| Formula | Method | Remark | Predicted Tauc gap energy ET [eV] |
|---|---|---|---|
| a-As42Se29S29 | ML-r2SCAN with HSE06's shift | a learned potential made the glass; this method failed a lab check | 1.75 |
| In$_{2}$O$_{3}$–WO$_{3}$–Ta$_{2}$O$_{5}$ glass (88.5 mol% In$_{2}$O$_{3}$, 7.7 mol% WO$_{3}$, 3.8 mol% Ta$_{2}$O$_{5}$) | ML-r2SCAN with HSE06's shift | a learned potential made the glass; this method failed a lab check | 2.48 |
| a-Sn4Ge19Te51Se26 | ML-r2SCAN with HSE06's shift | a learned potential made the glass; this method failed a lab check | 0.77 |
| a-(Al2O3)0.527(ZrO2)0.473 | ML-r2SCAN with HSE06's shift | a learned potential made the glass; this method failed a lab check | 5.51 |
| a-(Y2O3)0.81(K2O)0.19 | ML-r2SCAN with HSE06's shift | a learned potential made the glass; this method failed a lab check | 4.86 |
| a-La30Ga23Ge37S10 | ML-r2SCAN with HSE06's shift | a learned potential made the glass; this method failed a lab check | 1.69 |
| amorphous Bi68Ti30Y2 oxide | ML-r2SCAN with HSE06's shift | a learned potential made the glass; this method failed a lab check | 3.43 |
| a-(HfO2)0.736(SrO)0.228(Al2O3)0.036 | ML-r2SCAN with HSE06's shift | a learned potential made the glass; this method failed a lab check | 5.57 |
| a-(B2O3)0.86(Y2O3)0.09(Ga2O3)0.05 | ML-r2SCAN with HSE06's shift | a learned potential made the glass; this method failed a lab check | 6.99 |
| a-(ZrO2)0.805(Y2O3)0.109(La2O3)0.04(TiO2)0.046 | ML-r2SCAN with HSE06's shift | a learned potential made the glass; this method failed a lab check | 4.87 |
| a-(Al2O3)0.626(SrO)0.341(TiO2)0.033 | ML-r2SCAN with HSE06's shift | a learned potential made the glass; this method failed a lab check | 5.00 |
| amorphous Hf77Ge13Fe10 oxide | ML-r2SCAN with HSE06's shift | a learned potential made the glass; this method failed a lab check | 4.74 |
| a-Ge7Sb38Te55 | ML-r2SCAN with HSE06's shift | a learned potential made the glass; this method failed a lab check | 0.62 |
| a-Ge56Te14S30 | ML-r2SCAN with HSE06's shift | a learned potential made the glass; this method failed a lab check | 0.51 |
| amorphous Ge12Se56S32 | ML-r2SCAN with HSE06's shift | a learned potential made the glass; this method failed a lab check | 1.83 |
| a-Ga7Ta6Te14Se73 | ML-r2SCAN with HSE06's shift | a learned potential made the glass; this method failed a lab check | 1.10 |
| amorphous Ge38Sb3Se37Te22 | ML-r2SCAN with HSE06's shift | a learned potential made the glass; this method failed a lab check | 0.81 |
| a-La0.63B0.37O0.896N0.403 | ML-r2SCAN with HSE06's shift | a learned potential made the glass; this method failed a lab check | 3.70 |
| amorphous Si62La28Ti10 oxide | ML-r2SCAN with HSE06's shift | a learned potential made the glass; this method failed a lab check | 4.77 |
| a-(SnO2)0.809(In2O3)0.093(WO3)0.098 | ML-r2SCAN with HSE06's shift | a learned potential made the glass; this method failed a lab check | 2.75 |
| a-(Al2O3)0.57(B2O3)0.184(GeO2)0.158(CaO)0.088 | ML-r2SCAN with HSE06's shift | a learned potential made the glass; this method failed a lab check | 5.35 |
| amorphous Si86Fe11B3 oxide | ML-r2SCAN with HSE06's shift | a learned potential made the glass; this method failed a lab check | 5.49 |
| a-Y34W6Sb48S12 | ML-r2SCAN with HSE06's shift | a learned potential made the glass; this method failed a lab check | 1.44 |
| a-In11As13Se76 | ML-r2SCAN with HSE06's shift | a learned potential made the glass; this method failed a lab check | 1.37 |
| a-(TiO2)0.925(Bi2O3)0.075 | ML-r2SCAN with HSE06's shift | a learned potential made the glass; this method failed a lab check | 3.80 |
| amorphous Ge59Te19S22 | ML-r2SCAN with HSE06's shift | a learned potential made the glass; this method failed a lab check | 0.42 |
| a-Si0.73B0.27O1.451N0.276 | ML-r2SCAN with HSE06's shift | a learned potential made the glass; this method failed a lab check | 5.98 |
| a-(B2O3)0.64(Sc2O3)0.36 | ML-r2SCAN with HSE06's shift | a learned potential made the glass; this method failed a lab check | 6.14 |
| a-Sb18P42Te23Se17 | ML-r2SCAN with HSE06's shift | a learned potential made the glass; this method failed a lab check | 0.75 |
| a-(HfO2)0.763(BaO)0.161(Ta2O5)0.043(Al2O3)0.032 | ML-r2SCAN with HSE06's shift | a learned potential made the glass; this method failed a lab check | 5.31 |
| a-(Ta2O5)0.681(SiO2)0.319 | ML-r2SCAN with HSE06's shift | a learned potential made the glass; this method failed a lab check | 4.80 |
| a-(Ta2O5)0.37(TiO2)0.319(WO3)0.232(Al2O3)0.08 | ML-r2SCAN with HSE06's shift | a learned potential made the glass; this method failed a lab check | 4.23 |